# Surrogate-model predictions for materials that may not exist (not first-principles results)

Calculations on N incorporated on the O sublattice (NO) in Lu2O2(O2) (C2/m) with ML-hybrid DFT (HSE06) (remark: further charges may be stable) yield a transition level above valence band (0/-1) of 2.71 eV.